Estimated by a model fitted to DFT

compound; theory; work of separation [J/m²]
cubic Au(100) on an orthorhombic Pd7Se4(010) substrate; ML-predicted r²SCAN+rVV10; 2.08
Pnma Bi2S3(100) on R-3m Ba3As2O8(01-12); ML-predicted r²SCAN+rVV10; 0.54
cubic Nb3Sn(100) on a hexagonal Hf(0001) substrate; ML-predicted r²SCAN+rVV10; 3.93
cubic CdSe(110) on a monoclinic AlNbO4(110) substrate; ML-predicted r²SCAN+rVV10; 0.7
cubic DyNiSb(110) on a monoclinic Ga2Se3(010) substrate; ML-predicted r²SCAN+rVV10; 1.34
R-3 SbI3(10-11) on P-421m BaSe3(001); ML-predicted r²SCAN+rVV10; 0.36
cubic CoAl(100) on an orthorhombic NiB(111) substrate; ML-predicted r²SCAN+rVV10; 5.58
hexagonal VB2(10-11) on a hexagonal V2AlC(0001) substrate; ML-predicted r²SCAN+rVV10; 5.21